A fitted model's guesses for possibly hypothetical materials (not calculations)

PbHf0.25Ti0.75O3/PbSn0.5Ti0.5O3 heterostructure (substrate: PbTiO3(001)); an ML model of a dielectric-dependent hybrid + SOC (remark: this method failed a lab check); valence band lineup (PbHf0.25Ti0.75O3 measured from PbSn0.5Ti0.5O3) 0.1 eV
SrHfO3/Ba0.5Sr0.5Zr0.75Sn0.25O3 heterostructure (substrate: CdTiO3(001)); an ML model of a dielectric-dependent hybrid + SOC (remark: this method failed a lab check); valence band lineup (SrHfO3 measured from Ba0.5Sr0.5Zr0.75Sn0.25O3) 0.1 eV